Surrogate-model predictions

[surrogate DFT-HSE06] GaSb, pair made of a hydrogen interstitial defect and gallium-site silver: E_bind (> 0 is attractive) for Fermi energy at the valence band edge = 0.56 eV
[ML-DFT-HSE06] α-quartz SiO2 (#154), pair made of a beryllium interstitial defect and the silicon vacancy: E_bind (> 0 is attractive) for (V_Si–Be_i)^• from V_Si′ + Be_i^•• = 4.95 eV
[ML-predicted DFT-HSE06] alpha-Al2O3 (R-3c), Li on Al's site next to Zn on Al's site: E_bind (> 0 is attractive) for (Li_Al–Zn_Al)′′ from Li_Al′ + Zn_Al′ = -0.07 eV
[ML-DFT-HSE06] o-HfO2 (#29), pair made of the hafnium vacancy and oxygen-site nitrogen: E_bind (> 0 is attractive) for Fermi energy at the conduction band edge = -0.75 eV
[ML-DFT-HSE06] monoclinic ZrO2 (P21/c), P on Zr's site next to Y on Zr's site: E_bind (> 0 is attractive) for neutral defects = 4.43 eV
[ML-predicted DFT-HSE06] c-In2O3, pair made of indium-site tin and oxygen-site selenium: E_bind (> 0 is attractive) for (Se_O–Sn_In)^••••• from Se_O^•••• + Sn_In^• = -1.46 eV
[ML-DFT-HSE06] ZrSiO4 (I41/amd), N on O's site next to interstitial K: E_bind (> 0 is attractive) for (N_O–K_i)^• from N_O^× + K_i^• = 0.18 eV
[ML-estimated DFT-HSE06] monoclinic Ga2O3, pair made of a manganese interstitial defect and oxygen-site phosphorus: E_bind (> 0 is attractive) for (P_O–Mn_i)^× from P_O′ + Mn_i^• = 0.95 eV
[surrogate DFT-HSE06] 2H-MoS2, pair made of molybdenum-site strontium and sulfur-site chlorine: E_bind (> 0 is attractive) for (Cl_S–Sr_Mo)^• from Cl_S^• + Sr_Mo^× = 0.97 eV
[surrogate DFT-HSE06] sinoite (Si2N2O), pair made of a hydrogen interstitial defect and the nitrogen vacancy: E_bind (> 0 is attractive) for (V_N–H_i)′′ from V_N′ + H_i′ = 0.38 eV
[ML-predicted DFT-HSE06] alpha-quartz GeO2 (#152), pair made of germanium-site phosphorus and germanium-site lithium: E_bind (> 0 is attractive) for neutral defects = 5.36 eV
[ML-predicted DFT-HSE06] ZnO, pair made of zinc-site silicon and zinc-site antimony: E_bind (> 0 is attractive) for (Sb_Zn–Si_Zn)^••••• from Sb_Zn^••• + Si_Zn^•• = -2.3 eV
[ML-predicted DFT-HSE06] 2H-WSe2 (P63/mmc), As on W's site next to Be on W's site: E_bind (> 0 is attractive) for (As_W–Be_W)′ from As_W^× + Be_W′ = 0.59 eV
[ML-estimated DFT-HSE06] 2H-WS2 (P63/mmc), In on W's site next to interstitial Cu: E_bind (> 0 is attractive) for (In_W–Cu_i)^× from In_W′ + Cu_i^• = 0.64 eV
[estimated DFT-HSE06] ordered Hf0.5Zr0.5O2 (#7), pair made of oxygen-site tellurium and zirconium-site strontium, alloy with ordered site occupancy: E_bind (> 0 is attractive) for (Sr_Zr–Te_O)^•••• from Sr_Zr^× + Te_O^•••• = 2.91 eV
[ML-predicted DFT-HSE06] diamond-cubic Ge (Fd-3m), interstitial F next to interstitial Na: E_bind (> 0 is attractive) for (F_i–Na_i)^× from F_i′ + Na_i^• = 0.53 eV
[ML-estimated DFT-HSE06] GaN, pair made of gallium-site tantalum and gallium-site cadmium: E_bind (> 0 is attractive) for (Cd_Ga–Ta_Ga)^× from Cd_Ga′ + Ta_Ga^• = 0.69 eV
[ML-estimated DFT-HSE06] InP, pair made of phosphorus-site carbon and phosphorus-site arsenic: E_bind (> 0 is attractive) for neutral defects = 0.07 eV
[surrogate DFT-HSE06] AlN, pair made of aluminum-site niobium and aluminum-site beryllium: E_bind (> 0 is attractive) for neutral defects = 3.59 eV
[ML-estimated DFT-HSE06] CuAu-type In0.5Ga0.5As, pair made of gallium-site manganese and arsenic-site fluorine, alloy with ordered site occupancy: E_bind (> 0 is attractive) for (F_As–Mn_Ga)^× from F_As^• + Mn_Ga′ = 1.06 eV
[ML-estimated DFT-HSE06] h-BN (P63/mmc), Ni on B's site next to Si on B's site: E_bind (> 0 is attractive) for (Ni_B–Si_B)^× from Ni_B′ + Si_B^• = 1.34 eV
[surrogate DFT-HSE06] AlAs, pair made of arsenic-site sulfur and arsenic-site sulfur: E_bind (> 0 is attractive) for (S_As–S_As)^× from S_As^• + S_As^• + 2 e⁻ = 0.13 eV
[surrogate DFT-HSE06] zincblende Si0.5Ge0.5, pair made of the germanium vacancy and germanium-site lanthanum, alloy with ordered site occupancy: E_bind (> 0 is attractive) for Fermi energy at mid-gap = 1.83 eV
[ML-DFT-HSE06] 3C-SiC, pair made of carbon-site beryllium and silicon-site boron: E_bind (> 0 is attractive) for (B_Si–Be_C)′′ from B_Si′ + Be_C′ = 0.45 eV